Output of a DFT surrogate for possibly hypothetical materials

Formula; Symmetry; Case; Theory; Remark; Result
Sn2ZrO6; P4_2/mnm, #136; -; ML-DFT-HSE06; -; predicted VBM–CBM gap 3.9 eV
La4RhGa; F-43m, #216; -; ML-DFT-r2SCAN; -; bulk modulus K 50 GPa
Na2PdH6; Fm-3m, #225; Ni dopant on a Na site (NiNa); ML-DFT-HSE06; further charges may be stable; trap level Et − Ev (0/-) 3.6 eV
monolayer hafnium diselenide in contact with vanadium disulfide; -; -; ML-r2SCAN+rVV10 with HSE06 band edges; this method failed a lab check; electron injection barrier 0.8 eV
NdTiTaO6; Pna2_1, #33; -; ML-r2SCANh; without LO-TO splitting; top zone-centre optical mode 875 cm⁻¹
a-Te0.7Al0.23Nb0.07O1.92; -; -; ML-r2SCAN+rVV10; a learned potential made the glass; E-modulus 53 GPa
Mo3Ge on SiGe(001); -; -; ML-DFT-r2SCAN; -; interface energy E_int 1.3 J/m²
Ra3InN; C2/m; -; ML-r2SCAN+rVV10; -; ΔHf -0.4 eV atom⁻¹
amorphous Ge20Sb20As6Se54; -; -; an ML model of a learned potential; -; dens. 4.8 g/cm³
Mo5GeB2; I4/mcm, #140; -; ML-DFT-r2SCAN; -; predicted VBM–CBM gap 0.0 eV
amorphous S18Si6Te76; -; -; an ML model of a learned potential; -; dens. 5.1 g/cm³
a-Zr0.67Ba0.33O1.67; -; -; ML-r2SCAN+rVV10; a learned potential made the glass; E-modulus 84 GPa
SrLuSi4N7; P6_3mc, #186; (10-10) face, from the bulk band edges; ML-DFT-r2SCAN; -; ionization energy 5.2 eV
ScBe; Pnma, #62; (102) face; ML-DFT (LDA); -; γ_surf 1.8 J/m²
film of I-42d silver gallium selenide (101) on Fm-3m cesium hexachloroplatinate (111); -; -; ML-r2SCAN+rVV10 with HSE06 band edges; -; valence band step from Cs2PtCl6 to AgGaSe2 2.0 eV
Co8Au2B3; Pmmn, #59; -; ML-DFT-r2SCAN; -; ΔHf 0.0 eV atom⁻¹
gallium arsenide–amorphous Hf2Sc2O7 interface; -; -; ML-r2SCAN with hybrid band edges; "a learned potential made the glass; this method failed a lab check"; conduction band offset (CBO, Hf2Sc2O7 relative to GaAs) 2.1 eV
InAlAs (62.5% In)/MgSeTe (56.25% Te) heterostructure on InP(001); -; -; ML-HSE06 + spin-orbit coupling; this method failed a lab check; conduction band step from In0.625Al0.375As to MgSe0.4375Te0.5625 0.9 eV
SrTiAu5; I-4m2, #119; (100) face; ML-DFT-r2SCAN; -; adsorption energy of COOH calculated with the r²SCAN functional -1.7 eV
CaMnBeP2; P3m1, #156; Li dopant on a Ca site (LiCa); ML-r2SCAN with HSE06 band edges; further charges may be stable; trap level Et − Ev (0/-) 0.1 eV
YAlAg4In2; R-3m, #166; -; ML-DFT-r2SCAN; -; modulus of elasticity in shear 22 GPa
C24H32N10LuO10; P-1, #2; -; ML-r2SCAN+rVV10; -; effective mass of a hole (m*h) 18 m_e
LiAl5Ti2S12; Pbam; -; ML-DFT-HSE06; -; predicted VBM–CBM gap 1.4 eV
tin (100) on Si-ended X1 oxyorthosilicate-structured lanthanum oxyorthosilicate (010); -; -; ML-r2SCAN+rVV10; this method failed a lab check; ideal work of separation (W_sep) 0.5 J/m²
RhIn/cadmium selenide (10-10) metal-semiconductor junction; -; -; ML-DFT-r2SCAN; -; interface energy E_int 0.7 J/m²
Gd16Bi2O27; C2/m, #12; (100) face, from the bulk band edges; ML-r2SCAN+U; -; ionization energy 4.2 eV
RbP2Cl7; Pnma, #62; -; ML-DFT-r2SCAN; -; ΔHf -1.1 eV atom⁻¹
I-4 Ti3Ge (110) on I4/mmm barium peroxide (001); -; -; ML-r2SCAN+rVV10; this method failed a lab check; separation work 6.0 J/m²
Ba7Sr21Ag8Rh8; P6/mmm; -; ML-DFT-r2SCAN; -; predicted VBM–CBM gap 0.0 eV
Ta5Nb6Au; Immm; -; ML-DFT-r2SCAN; -; predicted VBM–CBM gap 0.0 eV
In0.0625Al0.6875Ga0.25N/In0.1875Ga0.8125N on AlN(0001); -; -; ML-HSE06 + spin-orbit coupling; this method failed a lab check; conduction band step from In0.0625Al0.6875Ga0.25N to In0.1875Ga0.8125N -1.1 eV
P-3m1 magnesium iodide (0001) on Fm-3m barium oxide (100); -; -; ML-r2SCAN+rVV10; this method failed a lab check; separation work 0.2 J/m²